Approximate values from a learned model for possibly hypothetical materials.

Calculations on AgAlCr₄Se₈(110) surface [F4̄3m] (from the bulk band edges) with ML-HSE06 yield an ionization potential (IP) of 5.83 eV.
With ML-r2SCAN with HSE06 band edges, we obtain for Ga on Ge's site in Ag2HgGeS4 [I-42m] (remark: further charges may be stable) a charge-state transition level (0/-) referenced to the VBM of 0.06 eV.
Calculations on Fr₂Li(NH₂)₃ [Cmc2₁] with ML-r2SCAN yield an electron effective mass m* of 0.38 m₀.
Calculations on Te₇₀Ge₂₅Ga₅ glass with ML-r2SCAN+D3 (remark: a learned potential made the glass) yield a ΔE_form of 0.03 eV per atom.
With an ML model of the study of adsorption in HSE06 (starting from r2SCAN's structures), we obtain for RuRh₃Sn₈(100) surface [Pm3̄m] a HSE06-calculated carbon adsorption energy ΔE_C of 3.99 eV.
Calculations on La₄RuAl₂ [C2/m] with ML-r2SCAN yield a shear modulus of 18.1 GPa.
Calculations on Mg₂Ga₂SnGePt₂ [R3̄m] with ML-r2SCAN yield a plasma frequency ωp of 5.61 eV.
Calculations on Sn(AsF₆)F [Cmmm] with ML-HSE06 yield an ε∞ of 2.43.
With ML-r2SCAN+rVV10, we obtain for C15H13ClN2S [P-1] an E_form of -0.02 eV per atom.
With ML-r2SCAN+rVV10 with HSE06 band edges, we obtain for Ca₃PN (110) (Pm3̄m) on MoSe₂ (0001) (P6₃/mmc) a VBM of the film relative to the substrate of 1.03 eV.
With ML-r2SCAN, we obtain for HfPtCu [Cmcm] a bulk resistivity at room temperature of 15.0 uOhm cm.
With ML-r2SCAN, we obtain for Ba₂MnTaO₆(101) surface [Pnma] a γ_surf of 1.09 J/m2.